{"formula": "GaP (110) (F-43m)/CuInO₂ (01-12) (R-3m)", "xc": "ML-r2SCAN+rVV10 with HSE06 band edges", "valence offset (film less substrate) [eV]": 0.36}
{"formula": "triclinic C₁₀H₁₀O₅Pb", "sg": "#2", "case": "(010) slab, from the bulk band edges", "xc": "ML-HSE06", "ionization potential [eV]": 6.37}
{"formula": "triclinic NiP₃H₆C₇Br₂N₁₁", "sg": "#2", "xc": "ML-r2SCAN+rVV10", "hole mass [m_e]": 8.6}
{"formula": "CdSiAsP", "sg": "I212121", "case": "Sn on As's site, in the growth that favours it most", "xc": "ML-r2SCAN with HSE06 band edges", "remark": "further charges may be stable", "formation energy with Fermi level in mid gap [eV]": 1.22}
{"formula": "VAu2 on ZnO(000-1)", "xc": "ML-r2SCAN with HSE06 band edges", "remark": "this method failed a lab check", "electron barrier [eV]": 0.44}
{"formula": "Sc2Pt3Zn", "sg": "R3", "xc": "ML-r2SCAN", "resistivity at 300 K [μΩ cm]": 36.9}
{"formula": "trigonal Th₂N₂Se", "sg": "#164", "xc": "ML-r2SCAN", "remark": "without LO-TO splitting", "highest zone-center phonon frequency [cm⁻¹]": 487}
{"formula": "body-centered cubic La", "case": "dilute Si solute", "xc": "ML-r2SCAN", "heat of solution from its element [eV]": -0.94}